{"formula": "amorphous C72B9Ba10Al9 oxynitride with 22% N", "xc": "ML-r2SCAN with HSE06's shift", "remark": "a learned potential made the glass; this method failed a lab check", "n (λ = 633 nm)": 1.708}
{"formula": "a-La₂₂.₁P₉.₄Al₄.₇O₆₃.₈", "xc": "ML-r2SCAN with HSE06's shift", "remark": "a learned potential made the glass; this method failed a lab check", "n (λ = 633 nm)": 1.878}
{"formula": "a-Y₂₀Nb₁₃.₁Ti₁.₄O₆₅.₅", "xc": "ML-r2SCAN with HSE06's shift", "remark": "a learned potential made the glass; this method failed a lab check", "n (λ = 633 nm)": 2.100}
{"formula": "a-Ta₂₅.₁Y₂.₇Al₂.₁O₇₀.₁", "xc": "ML-r2SCAN with HSE06's shift", "remark": "a learned potential made the glass; this method failed a lab check", "n (λ = 633 nm)": 2.061}
{"formula": "amorphous Al53In47 oxide", "xc": "ML-r2SCAN with HSE06's shift", "remark": "a learned potential made the glass; this method failed a lab check", "n (λ = 633 nm)": 1.875}
{"formula": "a-Si₁₂Zr₁₀.₁Ba₉.₄La₆O₆₂.₅", "xc": "ML-r2SCAN with HSE06's shift", "remark": "a learned potential made the glass; this method failed a lab check", "n (λ = 633 nm)": 1.843}
{"formula": "amorphous Si64Ge29La7 oxide", "xc": "ML-r2SCAN with HSE06's shift", "remark": "a learned potential made the glass; this method failed a lab check", "n (λ = 633 nm)": 1.552}
{"formula": "a-Zn₂₉.₃Ge₈.₂Sn₅.₆O₅₆.₉", "xc": "ML-r2SCAN with HSE06's shift", "remark": "a learned potential made the glass; this method failed a lab check", "n (λ = 633 nm)": 1.975}
{"formula": "a-YCH (atomic ratio Y:C:H = 34:37:29, 2.502 g/cm3)", "xc": "ML-r2SCAN with HSE06's shift", "remark": "a learned potential made the glass; this method failed a lab check", "n (λ = 633 nm)": 2.72}
{"formula": "amorphous Sn33Na24Ge23In20 oxide", "xc": "ML-r2SCAN with HSE06's shift", "remark": "a learned potential made the glass; this method failed a lab check", "n (λ = 633 nm)": 1.906}
{"formula": "amorphous N46Zr54 at 3.016 g/cm³", "xc": "ML-r2SCAN with HSE06's shift", "remark": "a learned potential made the glass; this method failed a lab check", "n (λ = 633 nm)": 2.592}
{"formula": "a-B–Si–Al–O–N (18.3 at.% B, 15.4 at.% Si, 9 at.% Al, 28.7 at.% O and 28.7 at.% N)", "xc": "ML-r2SCAN with HSE06's shift", "remark": "a learned potential made the glass; this method failed a lab check", "n (λ = 633 nm)": 1.748}
{"formula": "amorphous Co44B42Sr14 oxynitride with 28% N", "xc": "ML-r2SCAN with HSE06's shift", "remark": "a learned potential made the glass; this method failed a lab check", "n (λ = 633 nm)": 1.894}
{"formula": "a-Hf–Al–Zr–O–N (27.1 at.% Hf, 6.1 at.% Al, 2.5 at.% Zr, 56.6 at.% O and 7.7 at.% N)", "xc": "ML-r2SCAN with HSE06's shift", "remark": "a learned potential made the glass; this method failed a lab check", "n (λ = 633 nm)": 2.141}
{"formula": "a-Sn₂₂.₄In₁₀.₃Al₂.₈O₆₄.₅", "xc": "ML-r2SCAN with HSE06's shift", "remark": "a learned potential made the glass; this method failed a lab check", "n (λ = 633 nm)": 2.064}
{"formula": "a-Ga₁₇.₆Sn₁₆.₈In₂.₂O₆₃.₄", "xc": "ML-r2SCAN with HSE06's shift", "remark": "a learned potential made the glass; this method failed a lab check", "n (λ = 633 nm)": 2.008}
{"formula": "amorphous Si57Y39Al4 oxide", "xc": "ML-r2SCAN with HSE06's shift", "remark": "a learned potential made the glass; this method failed a lab check", "n (λ = 633 nm)": 1.701}
{"formula": "a-Si–Y–Al–O–N (32.8 at.% Si, 5.1 at.% Y, 1.6 at.% Al, 30.3 at.% O and 30.3 at.% N)", "xc": "ML-r2SCAN with HSE06's shift", "remark": "a learned potential made the glass; this method failed a lab check", "n (λ = 633 nm)": 1.843}
{"formula": "a-Pb₃₅.₃Zr₇Zn₄.₂O₅₃.₅", "xc": "ML-r2SCAN with HSE06's shift", "remark": "a learned potential made the glass; this method failed a lab check", "n (λ = 633 nm)": 2.337}
{"formula": "a-Al–Si–Zr–O–N (35.7 at.% Al, 5.1 at.% Si, 1.7 at.% Zr, 37.9 at.% O and 19.5 at.% N)", "xc": "ML-r2SCAN with HSE06's shift", "remark": "a learned potential made the glass; this method failed a lab check", "n (λ = 633 nm)": 1.844}
{"formula": "a-Al₃₆.₁Zn₄.₉O₅₉", "xc": "ML-r2SCAN with HSE06's shift", "remark": "a learned potential made the glass; this method failed a lab check", "n (λ = 633 nm)": 1.694}
{"formula": "amorphous Si65Sr27B8 oxynitride with 17% N", "xc": "ML-r2SCAN with HSE06's shift", "remark": "a learned potential made the glass; this method failed a lab check", "n (λ = 633 nm)": 1.639}
{"formula": "a-Si–Mg–O–N (30.1 at.% Si, 11.1 at.% Mg, 33.5 at.% O and 25.3 at.% N)", "xc": "ML-r2SCAN with HSE06's shift", "remark": "a learned potential made the glass; this method failed a lab check", "n (λ = 633 nm)": 1.761}
{"formula": "a-Si–Ta–Mg–O–N (26.4 at.% Si, 5.6 at.% Ta, 3.2 at.% Mg, 54.4 at.% O and 10.4 at.% N)", "xc": "ML-r2SCAN with HSE06's shift", "remark": "a learned potential made the glass; this method failed a lab check", "n (λ = 633 nm)": 1.699}
{"formula": "amorphous Ni92Al8 oxide", "xc": "ML-r2SCAN with HSE06's shift", "remark": "a learned potential made the glass; this method failed a lab check", "n (λ = 633 nm)": 2.011}
{"formula": "a-Si₁₂.₆Al₁₁.₈P₆.₅Mg₅O₆₄.₁", "xc": "ML-r2SCAN with HSE06's shift", "remark": "a learned potential made the glass; this method failed a lab check", "n (λ = 633 nm)": 1.537}
{"formula": "amorphous As88Fe12 oxynitride with 52% N", "xc": "ML-r2SCAN with HSE06's shift", "remark": "a learned potential made the glass; this method failed a lab check", "n (λ = 633 nm)": 2.203}
{"formula": "amorphous Y86Fe5Si6Hf3 oxide", "xc": "ML-r2SCAN with HSE06's shift", "remark": "a learned potential made the glass; this method failed a lab check", "n (λ = 633 nm)": 1.978}
{"formula": "a-Hf₁₈.₉Ti₁₂.₂Y₂.₇O₆₆.₂", "xc": "ML-r2SCAN with HSE06's shift", "remark": "a learned potential made the glass; this method failed a lab check", "n (λ = 633 nm)": 2.191}
{"formula": "amorphous Sb91Sn9 oxide", "xc": "ML-r2SCAN with HSE06's shift", "remark": "a learned potential made the glass; this method failed a lab check", "n (λ = 633 nm)": 2.054}
{"formula": "a-Nb₂₃Hf₆.₅O₇₀.₅", "xc": "ML-r2SCAN with HSE06's shift", "remark": "a learned potential made the glass; this method failed a lab check", "n (λ = 633 nm)": 2.125}
{"formula": "a-Lu–Si–O–N (36.6 at.% Lu, 7 at.% Si, 31.6 at.% O and 24.8 at.% N)", "xc": "ML-r2SCAN with HSE06's shift", "remark": "a learned potential made the glass; this method failed a lab check", "n (λ = 633 nm)": 2.216}